{"formula": "ErMoO4F", "sg": "P21/c", "case": "Zr on Er's site", "xc": "ML-HSE", "remark": "further charges may be stable; 4f levels left out", "charge-state transition level (+/0) referenced to the VBM [eV]": 4.1}
{"formula": "P7 Pb1", "sg": "P21/c", "xc": "ML-r²SCAN", "optical dielectric constant calculated with r2SCAN": 12}
{"formula": "Al1 Au1 Ru1 Zn1", "sg": "Pmmm", "xc": "ML-r²SCAN", "bulk elastic modulus [GPa]": 182}
{"formula": "P-3m1 Ac2O3(0001) on P63mc PbI2(0001) [4H polytype]", "xc": "ML-r2SCAN+rVV10", "remark": "this method failed a lab check", "ideal work of separation [J/m²]": 0.3}
{"formula": "Ga2 Gd3 K9 N6 O29 Si1", "sg": "Pmma", "xc": "ML-r²SCAN", "shear elastic modulus [GPa]": 28}
{"formula": "In4SnO7", "sg": "Pmn21", "xc": "ML-r²SCAN", "predicted bandgap energy [eV]": 1.5}
{"formula": "triclinic CaGe2O5(010)/rhombohedral MoS2(0001)", "xc": "ML-r2SCAN+rVV10", "remark": "this method failed a lab check", "ideal work of separation [J/m²]": 0.3}
{"formula": "O24 Sn1 Sr8 Ti4 Zr3", "sg": "C2/c", "xc": "ML-HSE", "predicted bandgap energy [eV]": 4.2}
{"formula": "interface of InP with GaAs0.5Sb0.5 on InP(110)", "xc": "ML-HSE06 + SOC", "remark": "this method failed a lab check", "Ec(second layer) - Ec(first layer) [eV]": 0.1}
{"formula": "C14 MgIr2", "xc": "ML-r2SCAN+rVV10", "shear elastic modulus [GPa]": 72}
{"formula": "Co1 Mn4 Pd3", "sg": "P21/m", "xc": "ML-r²SCAN", "bulk elastic modulus [GPa]": 135}
{"formula": "K4 Mg1 P2", "sg": "R-3m", "xc": "ML-r²SCAN", "predicted bandgap energy [eV]": 1.1}
{"formula": "hexagonal Sc5Si3(0001)/trigonal SiO2(10-10)", "xc": "ML-r2SCAN+rVV10", "remark": "this method failed a lab check", "ideal work of separation [J/m²]": 3.3}
{"formula": "Co1 Mn1 O3", "sg": "R3c", "case": "(11-20) surface plane", "xc": "ML-r²SCAN", "E_vac − E_VBM [eV]": 5.9}
{"formula": "Ba1 Ga1 H1 Si1", "sg": "P3m1", "xc": "ML-r²SCAN", "conduction-band effective mass [m_0]": 0.3}
{"formula": "AuBe/a-ZrO2 interface, with 2 O/nm² at the interface", "xc": "ML-r²SCAN", "remark": "a learned potential made the glass; this method failed a lab check", "effective work function of the metal on the dielectric [eV]": 4.0}